Values estimated by a neural network for known or invented materials (not calculations).

Within ML-HSE06 with spin–orbit coupling, the In0.1875Al0.8125As/Si0.28125Ge0.71875 interface, coherently strained to (001)-oriented GaAs (remark: this method failed a lab check) is found to have a VBO (In0.1875Al0.8125As relative to Si0.28125Ge0.71875) of -0.77 eV. Si0.09375Ge0.90625/GaAs on GaAs(001) was studied in ML-HSE06 with spin–orbit coupling (remark: this method failed a lab check), where its VBO (Si0.09375Ge0.90625 relative to GaAs) equals 0.50 eV. the Si0.53125Ge0.4375Sn0.03125/Si0.6875Ge0.3125 interface, coherently strained to (001)-oriented Si0.25Ge0.75 was studied in ML-HSE06 with spin–orbit coupling (remark: this method failed a lab check), where its VBO (Si0.53125Ge0.4375Sn0.03125 relative to Si0.6875Ge0.3125) equals 0.08 eV. Within ML-HSE06 with spin–orbit coupling, the Al0.1875Ga0.8125Sb/InSb interface, coherently strained to (001)-oriented InAs (remark: this method failed a lab check) is found to have a VBO (Al0.1875Ga0.8125Sb relative to InSb) of -0.39 eV. Within ML-HSE06 with spin–orbit coupling, the Si/Al0.25Ga0.75As0.5625Sb0.4375 interface, coherently strained to (001)-oriented Si0.75Ge0.25 (remark: this method failed a lab check) is found to have a VBO (Si relative to Al0.25Ga0.75As0.5625Sb0.4375) of -0.83 eV. Within ML-HSE06 with spin–orbit coupling, In0.125Al0.875P/In0.3125Al0.6875P0.875Sb0.125 on GaAs(001) (remark: this method failed a lab check) is found to have a VBO (In0.125Al0.875P relative to In0.3125Al0.6875P0.875Sb0.125) of -0.46 eV. Within ML-HSE06 with spin–orbit coupling, the ZnSe/In0.625Ga0.375As interface, coherently strained to (001)-oriented MgS (remark: this method failed a lab check) is found to have a VBO (ZnSe relative to In0.625Ga0.375As) of -1.11 eV. Within ML-HSE06 with spin–orbit coupling, the In0.125Al0.875As0.0625P0.125Sb0.8125/In0.5Ga0.5As0.25Sb0.75 interface, coherently strained to (110)-oriented InAs (remark: this method failed a lab check) is found to have a VBO (In0.125Al0.875As0.0625P0.125Sb0.8125 relative to In0.5Ga0.5As0.25Sb0.75) of -0.48 eV. the Al0.125Ga0.875P/Al0.9375Ga0.0625As0.375P0.625 interface, coherently strained to (110)-oriented Al0.5Ga0.5P was studied in ML-HSE06 with spin–orbit coupling (remark: this method failed a lab check), where its VBO (Al0.125Ga0.875P relative to Al0.9375Ga0.0625As0.375P0.625) equals 0.15 eV. Within ML-HSE06 with spin–orbit coupling, Si0.96875Ge0.03125/Si0.9375Ge0.0625 on Si0.75Ge0.25(001) (remark: this method failed a lab check) is found to have a VBO (Si0.96875Ge0.03125 relative to Si0.9375Ge0.0625) of -0.02 eV. In0.5625Al0.4375As0.4375P0.5625/GaAs0.5625P0.4375 on GaAs(110) was studied in ML-HSE06 with spin–orbit coupling (remark: this method failed a lab check), where its VBO (In0.5625Al0.4375As0.4375P0.5625 relative to GaAs0.5625P0.4375) equals -0.17 eV. Within ML-HSE06 with spin–orbit coupling, the GaAs/In0.125Ga0.875As0.5625P0.4375 interface, coherently strained to (001)-oriented GaAs0.5P0.5 (remark: this method failed a lab check) is found to have a VBO (GaAs relative to In0.125Ga0.875As0.5625P0.4375) of 0.21 eV. Within ML-HSE06 with spin–orbit coupling, the Hg0.375Cd0.625Se/AlAs interface, coherently strained to (001)-oriented ZnTe (remark: this method failed a lab check) is found to have a VBO (Hg0.375Cd0.625Se relative to AlAs) of -0.31 eV. Within ML-HSE06 with spin–orbit coupling, the Hg0.0625Cd0.9375S0.25Se0.75/In0.9375Al0.0625P interface, coherently strained to (001)-oriented GaSb (remark: this method failed a lab check) is found to have a VBO (Hg0.0625Cd0.9375S0.25Se0.75 relative to In0.9375Al0.0625P) of -0.51 eV. the GaAs0.8125Sb0.1875/InAs interface, coherently strained to (001)-oriented InP was studied in ML-HSE06 with spin–orbit coupling (remark: this method failed a lab check), where its VBO (GaAs0.8125Sb0.1875 relative to InAs) equals 0.13 eV. the In0.4375Ga0.5625As0.625Sb0.375/In0.0625Ga0.9375Sb interface, coherently strained to (001)-oriented InAs was studied in ML-HSE06 with spin–orbit coupling (remark: this method failed a lab check), where its VBO (In0.4375Ga0.5625As0.625Sb0.375 relative to In0.0625Ga0.9375Sb) equals -0.27 eV. In0.125Ga0.875N/In0.3125Al0.4375Ga0.25N on AlN(0001) was studied in ML-HSE06 with spin–orbit coupling (remark: this method failed a lab check), where its VBO (In0.125Ga0.875N relative to In0.3125Al0.4375Ga0.25N) equals 0.05 eV. the GaAs/In0.4375Al0.125Ga0.4375As interface, coherently strained to (001)-oriented InP was studied in ML-HSE06 with spin–orbit coupling (remark: this method failed a lab check), where its VBO (GaAs relative to In0.4375Al0.125Ga0.4375As) equals 0.22 eV. the Al0.1875Ga0.8125As/Al0.5Ga0.5As interface, coherently strained to (001)-oriented Al0.1875Ga0.8125As was studied in ML-HSE06 with spin–orbit coupling (remark: this method failed a lab check), where its VBO (Al0.1875Ga0.8125As relative to Al0.5Ga0.5As) equals 0.19 eV. the In0.3125Ga0.6875As0.0625Sb0.9375/In0.4375Al0.5625As0.1875Sb0.8125 interface, coherently strained to (110)-oriented Ge was studied in ML-HSE06 with spin–orbit coupling (remark: this method failed a lab check), where its VBO (In0.3125Ga0.6875As0.0625Sb0.9375 relative to In0.4375Al0.5625As0.1875Sb0.8125) equals 0.34 eV. Within ML-HSE06 with spin–orbit coupling, Hg0.375Zn0.625Te/GaAs0.125Sb0.875 on CdTe(001) (remark: this method failed a lab check) is found to have a VBO (Hg0.375Zn0.625Te relative to GaAs0.125Sb0.875) of -0.48 eV. Within ML-HSE06 with spin–orbit coupling, the In0.5Ga0.5P/Al0.75Ga0.25As0.9375Sb0.0625 interface, coherently strained to (110)-oriented Ge (remark: this method failed a lab check) is found to have a VBO (In0.5Ga0.5P relative to Al0.75Ga0.25As0.9375Sb0.0625) of -0.22 eV. the In0.8125Ga0.1875As/Al0.3125Ga0.6875As0.5625Sb0.4375 interface, coherently strained to (110)-oriented InP was studied in ML-HSE06 with spin–orbit coupling (remark: this method failed a lab check), where its VBO (In0.8125Ga0.1875As relative to Al0.3125Ga0.6875As0.5625Sb0.4375) equals -0.10 eV. Within ML-HSE06 with spin–orbit coupling, Hg0.375Zn0.625S0.625Se0.375/Al0.25Ga0.75P0.6875Sb0.3125 on GaAs(110) (remark: this method failed a lab check) is found to have a VBO (Hg0.375Zn0.625S0.625Se0.375 relative to Al0.25Ga0.75P0.6875Sb0.3125) of -0.93 eV. InAs/Al0.625Ga0.375As0.4375Sb0.5625 on Al0.3125Ga0.6875Sb(110) was studied in ML-HSE06 with spin–orbit coupling (remark: this method failed a lab check), where its VBO (InAs relative to Al0.625Ga0.375As0.4375Sb0.5625) equals -0.22 eV. Al0.125Ga0.875As0.5625Sb0.4375/In0.875Al0.125As on GaP0.375Sb0.625(001) was studied in ML-HSE06 with spin–orbit coupling (remark: this method failed a lab check), where its VBO (Al0.125Ga0.875As0.5625Sb0.4375 relative to In0.875Al0.125As) equals 0.25 eV. the Si0.53125Ge0.46875/Hg0.3125Zn0.6875S0.375Se0.625 interface, coherently strained to (001)-oriented Si0.75Ge0.25 was studied in ML-HSE06 with spin–orbit coupling (remark: this method failed a lab check), where its VBO (Si0.53125Ge0.46875 relative to Hg0.3125Zn0.6875S0.375Se0.625) equals 0.70 eV. Within ML-HSE06 with spin–orbit coupling, Zn0.5625Cd0.4375Se/Hg0.0625Cd0.5625Mg0.375Se on AlP0.125Sb0.875(110) (remark: this method failed a lab check) is found to have a VBO (Zn0.5625Cd0.4375Se relative to Hg0.0625Cd0.5625Mg0.375Se) of 0.31 eV. Within ML-HSE06 with spin–orbit coupling, GaAs0.5625Sb0.4375/Al0.4375Ga0.5625As0.3125Sb0.6875 on InP(001) (remark: this method failed a lab check) is found to have a VBO (GaAs0.5625Sb0.4375 relative to Al0.4375Ga0.5625As0.3125Sb0.6875) of -0.03 eV. Within ML-HSE06 with spin–orbit coupling, the GaAs0.5Sb0.5/Hg0.0625Mg0.9375S interface, coherently strained to (001)-oriented GaAs (remark: this method failed a lab check) is found to have a VBO (GaAs0.5Sb0.5 relative to Hg0.0625Mg0.9375S) of 2.54 eV. Within ML-HSE06 with spin–orbit coupling, the CdS0.75Te0.25/GaAs0.9375P0.0625 interface, coherently strained to (001)-oriented InP (remark: this method failed a lab check) is found to have a VBO (CdS0.75Te0.25 relative to GaAs0.9375P0.0625) of -0.75 eV. Within ML-HSE06 with spin–orbit coupling, the In0.375Ga0.625N/In0.1875Ga0.8125N interface, coherently strained to (0001)-oriented Al0.5625Ga0.4375N (remark: this method failed a lab check) is found to have a VBO (In0.375Ga0.625N relative to In0.1875Ga0.8125N) of 0.20 eV.